# Values estimated by a neural network for real and hypothetical materials

ML-HSE06 predicts that Rb2CdO2 (P2_1/c, No. 14) has an estimated energy band gap of 2.46 eV.

ML-HSEsol predicts that Cs4AlLa3P8Se28 (C2, No. 5) has an estimated energy band gap of 2.29 eV.

ML-HSE06 gives Sr3BiO5 (Imm2) an estimated energy band gap of 0.23 eV.

ML-GW (G0W0@r²SCAN) gives CdBeS2 (I-42d) an estimated energy band gap of 4.06 eV.

ML-HSE06 gives CsRbHBr3 (Cmcm, No. 63) an estimated energy band gap of 5.42 eV.

ML-HSE06 gives (H3O)Mg(HBr)Br2I (P1, No. 1) an estimated energy band gap of 4.86 eV.

ML-HSE06 predicts that BaCa2H6 (Pnma, No. 62) has an estimated energy band gap of 3.85 eV.

ML-HSE06 predicts that Cu5AlO4 (P-3m1, No. 164) has an estimated energy band gap of 1.47 eV.

ML-HSE06 predicts that LiCrSiO4 (Pnma, No. 62) has an estimated energy band gap of 4.95 eV.

ML-HSE06 predicts that Tb3Dy3Sb2O14 (P-1, No. 2) (remark: 4f levels left out) has an estimated energy band gap of 5.11 eV.

ML-HSE06 predicts that Rb6SiH3I5 (Pm, No. 6) has an estimated energy band gap of 3.86 eV.

ML-GW (G0W0@r²SCAN) predicts that La2CaO4 (C2/m, No. 12) has an estimated energy band gap of 5.29 eV.